All values below are estimates from a machine-learned model of what the named method would give, not calculations or measurements. Some random noise has been added.

The ML-predicted r2SCAN data give the film-substrate work of separation (including relaxation, with the impurity remaining on the surface where it is more stable) for Ru (0001) bonded to LaAlO$_3$ (10$\bar{1}$0) with 1.1e15 atoms/cm² of S in between (remark: not checked against measurements) as 0.3 J m⁻².
For the segregation energy (minimum dopant energy over interface sites minus its energy within the semiconductor) for one Mo atom in an interstitial position at the interface of a-ScTaO$_4$ on Si (001) (remark: an idealized interface; a learned potential made the glass), the ML-predicted r2SCAN value is 0.01 eV.
For reference, the ML-predicted r2SCAN+rVV10 work of separation for the Bi (0001)/Mo$_2$C (111) interface after the addition of H at an areal density of 12.9 nm^-2 (remark: this method has passed no lab check, and failed one on pairs that react) is 0.74 J m⁻².
Evaluating the pair binding energy (neutral defects, isolated defects minus complex) for a complex of interstitial Sc and Be substituting for Ge (Sc(i)–Be(Ge)) in α-quartz GeO2 (P3121, trigonal) with ML-predicted HSE06 gives 7.3 eV.
In the ML-predicted r2SCAN description of the CuPd (110)/La$_2$SiO$_5$ ($\bar{1}$01) stack with a sheet density of 2.8e14 C atoms per cm² between the layers (remark: not checked against measurements), the work of separation after relaxation is about 0.9 J m⁻².
Modelling LiF (001) covered first with 14.3 atoms/nm² of S and then with Co (0001) (remark: not checked against measurements) with ML-predicted r2SCAN, one finds that the relaxed work of separation (impurity left on the energetically preferred surface) is 0.1 J m⁻².
For the relaxed adhesion energy (work per area to split the interface, minimized over which surface keeps the impurity) for Co (0001) in contact with α-cristobalite-structured SiO$_2$ (101) across an interface containing an amount of H equivalent to 0.12 ML (remark: not checked against measurements), the ML-predicted r2SCAN value is 0.22 J m⁻².
